Machine-learning estimates, not calculations

the rhombohedral RbIO3(11-20)/orthorhombic LiC(011) interface was studied in ML-predicted r2SCAN+rVV10, where its W_sep equals 0.64 J m⁻².
the orthorhombic ScAlO3(100)/1:2 ordered perovskite Ba3MgNb2O9(11-20) interface was studied in ML-predicted r2SCAN+rVV10, where its W_sep equals 1.58 J m⁻².
the cubic V3Sb(100)/hexagonal TiSe(10-10) interface was studied in ML-predicted r2SCAN+rVV10, where its W_sep equals 2 J m⁻².
the tetragonal Ti2N(111)/hexagonal Be(0001) interface was studied in ML-predicted r2SCAN+rVV10, where its W_sep equals 3.54 J m⁻².
Within ML-predicted r2SCAN+rVV10, the α-V3S(110)/tetragonal YSi2(101) interface is found to have a W_sep of 2.41 J m⁻².
the cubic YPd3(110)/cubic ZrO2(110) interface was studied in ML-predicted r2SCAN+rVV10 (remark: this method failed a lab check: work of separation), where its W_sep equals 1.6 J m⁻².
the ε-Cu15Si4(100)/trirutile-type MgTa2O6(100) interface was studied in ML-predicted r2SCAN+rVV10 (remark: this method failed a lab check: work of separation), where its W_sep equals 0.76 J m⁻².
Within ML-predicted r2SCAN+rVV10, the hexagonal Ru(10-11)/cubic Rb2S(111) interface (remark: this method failed a lab check: work of separation) is found to have a W_sep of 0.99 J m⁻².
Within ML-predicted r2SCAN+rVV10, I4/m Zr5Te4(110) on Pnma Sb2S3(101) (remark: this method failed a lab check: work of separation) is found to have a W_sep of 0.88 J m⁻².
the NiAl(110)–CaWO4(001) interface was studied in ML-predicted r2SCAN+rVV10 (remark: this method failed a lab check: a work of adhesion's change between two substrates), where its W_sep equals 0.48 J m⁻².
Within ML-predicted r2SCAN+rVV10, I4/mmm NbGa3(001) on Pnma SrNbO3(101) is found to have a W_sep of 1.95 J m⁻².
Within ML-predicted r2SCAN+rVV10, the hexagonal Zr(0001)/tetragonal Ta3B2(110) interface is found to have a W_sep of 5.28 J m⁻².
the hexagonal LiPd(10-10)/tetragonal ZnGeAs2(101) interface was studied in ML-predicted r2SCAN+rVV10 (remark: this method failed a lab check: work of separation), where its W_sep equals 1.76 J m⁻².
the monoclinic Pd7Se2(100)/orthorhombic Ag3Sn(100) interface was studied in ML-predicted r2SCAN+rVV10, where its W_sep equals 2.23 J m⁻².
the tetragonal CdSiAs2(110)/tetragonal AlGaAs2(100) [zincblende (110)] interface was studied in ML-predicted r2SCAN+rVV10, where its W_sep equals 1.68 J m⁻².
Within ML-predicted r2SCAN+rVV10, the trigonal Er2O2Se(0001)/tetragonal Rb2CaH4(001) interface is found to have a W_sep of 0.26 J m⁻².